Learned estimates of DFT results for materials that may not exist

Within ML-optB86b-vdW, CaLaO(OH)S (R-3m) is found to have a net moment of 0.000 μB/atom. triclinic BaThAlAg<sub>4</sub>P<sub>17</sub> (P1, no. 1) was studied in ML-r²SCAN, where its net moment equals 0.000 μB/atom. Within ML-r²SCAN, trigonal Ca<sub>8</sub>Nb<sub>3</sub>VN<sub>12</sub> (P-3m1, no. 164) is found to have a net moment of 0.000 μB/atom. Within ML-r²SCAN, rhombohedral Ti<sub>8</sub>CN<sub>4</sub> (R-3m, no. 166) is found to have a net moment of 0.000 μB/atom. cubic Co<sub>2</sub>Zn<sub>3</sub>Ge (Fd-3m, no. 227) was studied in ML-r2SCAN+rVV10, where its net moment equals 0.000 μB/atom. NaSb2Br6 (R3) was studied in ML-r2SCAN+rVV10, where its net moment equals 0.000 μB/atom. La6V5Bi4Mo5O30 (P21/c) was studied in ML-r²SCAN, where its net moment equals 0.002 μB/atom. Ti2Zn4Ir5Pt4 (Pmmn) was studied in ML-r²SCAN, where its net moment equals 0.000 μB/atom. Within ML-r²SCAN, Sc2W3Si4 (P21/c) is found to have a net moment of 0.000 μB/atom. Within ML-r²SCAN, orthorhombic PaNiAl (Amm2, no. 38) is found to have a net moment of 0.001 μB/atom. PbSrCo2O6 (Fm-3m) was studied in ML-r²SCAN, where its net moment equals 0.001 μB/atom. Mn15Mo16Fe (F-43m) was studied in ML-GGA-PBEsol, where its net moment equals 0.001 μB/atom.